Surrogate-model predictions

compound & case & method & remark & ε(+2/+1) − E_V [eV] \\
\hline
monoclinic ZrO2 & Ti on Zr's site next to interstitial N & ML-predicted HSE06 & shallow levels aren't counted & 1.97 \\